Task: estimate the ML-HSE06 result for LuBO3 (C2/c).
Answer: estimated band gap with SOC 7.35 eV

Task: estimate the ML-r²SCAN+rVV10 result for the interface between CuAu(101) and β-silicon nitride-type Si$_{3}$N$_{4}$(10$\bar{1}$0) (remark: this method failed a lab check).
Answer: work of adhesion (capped at twice the metal surface energy) 1.70 J m-2